compound & space group & functional & bulk modulus K [GPa] \\
\hline
monoclinic CaCo$_{4}$(TeO$_{3}$)$_{4}$Cl$_{2}$ & #15 & ML-r2SCAN+U+rVV10 & 47.1 \\
BiMn(BO3)2 & P-1 & ML-r2SCAN+U & 142 \\